Predictions of a model fitted to DFT

We ran ML-r2SCAN+rVV10 with HSE06 band edges on ZrN(100) (Fm-3m) on InGaP2(100) (P-4m2) [zincblende (110)] (remark: this method failed a lab check) and found that its n-SBH is 1.04 eV. We ran ML-r²SCAN on amorphous SiO2/HfO2 with a dipole layer of Pa oxide (3.6×10¹⁴ cations/cm²) (remark: a learned potential made the glass; this method failed a lab check; the HfO2 is largely crystalline) and found that its ΔVT is -0.213 V. We ran ML-r2SCAN+rVV10 with HSE06 band edges on the Os(0001)–GaTe monolayer interface (remark: this method failed a lab check) and found that its n-SBH is 0.74 eV. When tetragonal SrZr2Rh3 (No. 123) is calculated with ML-r²SCAN, the predicted E_gap is 0.00 eV. We ran ML-r2SCAN+rVV10 on MgGeO3(11-1) (C2/c) covered by WSe2(0001) (P63/mmc) (remark: this method failed a lab check) and found that its work of separation W_sep is 0.33 J m-2. When the interface of InP with GaAsSb (Sb fraction 0.25), coherently strained to (001)-oriented GaAs is calculated with ML-HSE06 with spin–orbit coupling (remark: this method failed a lab check), the valence band offset (InP relative to GaAs0.75Sb0.25) is -0.67 eV. We ran ML-HSE06 on a F_O center in monoclinic V2SiO7 (No. 5) (remark: further charges may be stable) and found that its transition level ε(0/+) measured from the VBM is 2.39 eV. When monoclinic Sn3Bi6P2I4 (No. 12) is calculated with ML-HSE06, the predicted E_gap is 0.26 eV.